1. Zn<sub>5</sub>Te<sub>4</sub>S in Imm2, point defect Mg<sub>Zn</sub>, under the most favorable growth conditions for the defect: ML-r2SCAN+rVV10 with HSE06 band edges (remark: further charges may be stable) formation energy with Fermi level in mid gap 0.16 eV
2. Y<sub>2</sub>Sc<sub>3</sub>Se<sub>5</sub> in P3m1: ML-PBEsol bulk modulus 89 GPa
3. In<sub>x</sub>Al<sub>1−x</sub>As (x = 0.6875)/In<sub>x</sub>Al<sub>1−x</sub>P (x = 0.9375) heterojunction on InP(001): ML-HSE06 + SOC (remark: this method failed a lab check) electron barrier from the first layer into the second 0.12 eV
4. BaTiF5 in C2/c, at 300 K: ML-r2SCAN+U isotopically pure lattice thermal conductivity 1.44 W/(m K)